Properties predicted by machine learning (not simulated directly).

formula; theory; interfacial energy per unit area (γ_int) [J m⁻²]
CaSi/6H-SiC(000-1) contact; ML-DFT-r2SCAN; 1.84
Ti5Ge3/SiGe(100) contact; ML-DFT-r2SCAN; 0.89
LaSi2/CdSe(000-1) contact; ML-DFT-r2SCAN; -1.28
Tl on ZnS(110); ML-DFT-r2SCAN; 0.39
LaGa2/AlSb(110) contact; ML-DFT-r2SCAN; 0.25
Rh2Ge/GaP(100) contact; ML-DFT-r2SCAN; 0.64
YGa6/AlGaAs2(001) contact; ML-DFT-r2SCAN; 0.10
NiGa on AlP(001); ML-DFT-r2SCAN; 1.02
Lu5Si3/AlGaSb2(001) contact; ML-DFT-r2SCAN; 0.14
Nb on GaSb(110); ML-DFT-r2SCAN; 0.48
Ti3Cu4/Ge(111) contact; ML-DFT-r2SCAN; -0.37
Au3Cu/InAs(110) contact; ML-DFT-r2SCAN; 0.56
ErSi/F-terminated diamond(111) contact; ML-DFT-r2SCAN; -5.15
YGe/O-terminated diamond(111) contact; ML-DFT-r2SCAN; -6.08
Ru2P/InGaP2(001) contact; ML-DFT-r2SCAN; 0.67
TaSn2/AlGaAs2(110) contact; ML-DFT-r2SCAN; 0.95
Ti3Cu4/GaN(10-10) contact; ML-DFT-r2SCAN; -0.32
NbB2/Si(100) contact, with segregated As; ML-DFT-r2SCAN; 1.39
Zr5Te4/SiGe(100) contact; ML-DFT-r2SCAN; 0.57
ScB2/InAlAs2(110) contact; ML-DFT-r2SCAN; 1.13
ScB2/CdZnTe2(110) contact; ML-DFT-r2SCAN; 1.10
TiSi/In2AsP(110) contact; ML-DFT-r2SCAN; 0.79
PdSn4/ZnTe(001) contact; ML-DFT-r2SCAN; 0.54
ZrIr3/CdTe(110) contact; ML-DFT-r2SCAN; 1.02
YB2 on CdZnTe2(110); ML-DFT-r2SCAN; 0.50
RhBi on CdSe(10-10); ML-DFT-r2SCAN; 0.49
LaIr2/AlN(000-1) contact; ML-DFT-r2SCAN; 1.82
ZrRh3 on InP(110); ML-DFT-r2SCAN; -0.16
V3Ge/6H-SiC(000-1) contact; ML-DFT-r2SCAN; 1.87
TiCu2Al/ZnS(001) contact; ML-DFT-r2SCAN; 0.54
RhO2/Ga2AsP(001) contact; ML-DFT-r2SCAN; -2.67
YCo5/Ge(100) contact; ML-DFT-r2SCAN; 0.33